Machine-learning estimates, not calculations

monoclinic Ga₂O₃, Cr–Zr defect pair (Crᵢ–Zr_Ga) / estimated HSE / association energy (isolated defects minus complex) for Fermi level at the host's own trapped hole's level: -1.17 eV
bixbyite In2O3 (Ia-3), Ga on In's site next to Nb on In's site / estimated HSE / association energy (isolated defects minus complex) for Ga_In⁰ + Nb_In⁺² -> (Ga_In-Nb_In)⁺²: 0.12 eV
HfO2 (Pca21), Y on Hf's site next to interstitial K / estimated HSE / association energy (isolated defects minus complex) for Y_Hf⁻¹ + Kᵢ⁻¹ -> (Y_Hf-Kᵢ)⁻²: 0.16 eV
wurtzite AlN (P63mc), As on Al's site next to Sc on Al's site / surrogate HSE / association energy (isolated defects minus complex) for As_Al⁺¹ + Sc_Al⁰ -> (As_Al-Sc_Al)⁺¹: 0.21 eV